| Compound | Space group | System | Method | γ$_{surf}$ [J m⁻²] |
|---|---|---|---|---|
| cubic ordered Hf$_{0.5}$Zr$_{0.5}$C | Fd$\bar{3}$m, cubic | (111) slab | ML-DFT-PBEsol | 3.43 |
| orthorhombic AgCr$_7$ | Pmmm, orthorhombic | (001) slab | ML-DFT-r2SCAN | 1.32 |
| triclinic TaAs$_3$O$_7$ | P1, triclinic | (1$\bar{1}$3) slab | ML-r2SCAN+rVV10 | 0.53 |
| Fe2P | Amm2 | (011) surface | ML-DFT-r2SCAN | 1.60 |